Neural-network predictions

amorphous Al52Sc26Ta22 oxide
functional: ML-r2SCAN
remark: a learned potential made the glass
ΔE_form: -3.21 eV atom⁻¹

Hf5Si3 on a silicon(100) substrate, with segregated Se
functional: ML-r2SCAN
γ_int: 0.80 J m⁻²

non-crystalline Se0.64Si0.2Nb0.08B0.08
functional: ML-r2SCAN
remark: a learned potential made the glass; the modulus is about 15% above a fully relaxed glass's
Young's modulus E: 16.7 GPa

palladium ditelluride on a germanium(111) substrate
functional: ML-r2SCAN with HSE06 band edges
remark: this method failed a lab check
n-type Schottky barrier: 0.55 eV

amorphous Si63Al37 oxynitride with 54% N
functional: ML-r2SCAN
remark: a learned potential made the glass
static relative permittivity: 8.0

non-crystalline Nb0.61Ga0.17In0.13Si0.09O2.16
functional: ML-r2SCAN+rVV10
remark: a learned potential made the glass
volumetric mass density: 4.49 g/cm^3

lithium on an AlGaAs2(001) substrate
functional: ML-r2SCAN
γ_int: -2.35 J m⁻²

zinc aluminate (100) (Fd-3m) with a Ti3AlN(100) (Pm-3m) overlayer
functional: ML-r2SCAN+rVV10 with HSE06 band edges
remark: this method failed a lab check
n-type Schottky barrier: 2.06 eV

AlSb0.625As0.375/In0.25Al0.75As0.6875Sb0.3125, (110) orientation, at the in-plane lattice constant of InP
functional: ML-HSE06 + spin-orbit coupling
remark: this method failed a lab check
valence band step from In0.25Al0.75As0.6875Sb0.3125 to AlAs0.375Sb0.625: 0.14 eV

Ga3NiMg3 (space group C2/m, #12)
functional: ML-OFR2
formation energy: -0.24 eV atom⁻¹

Au2MgSiTe4 (10-10) surface (space group P6_3, #173)
functional: ML-r2SCAN
E_vac − E_VBM: 5.22 eV

CdSc4S2 (space group I4/mmm, #139)
functional: ML-r2SCAN
formation energy: -1.23 eV atom⁻¹

lead selenide (100) (Fm-3m) with a molybdenum dioxide (100) (P4_2/mnm) overlayer
functional: ML-r2SCAN+rVV10 with HSE06 band edges
remark: this method failed a lab check
n-type Schottky barrier: 0.58 eV

non-crystalline Ge0.48Si0.43Ca0.09O1.91
functional: ML-r2SCAN
remark: a learned potential made the glass
static relative permittivity: 5.67

Zn2TiSeO5 (102) surface (space group P2_1/c, #14), from the bulk band edges
functional: ML-r2SCAN
E_vac − E_VBM: 6.36 eV

a-SiO2/a-HfO2 interface with Gd–Mg oxide interlayer (cation ratio 75:25)
functional: ML-r2SCAN
remark: a learned potential made the glass; this method failed a lab check; the HfO2 is largely crystalline
shift in threshold voltage: -0.439 V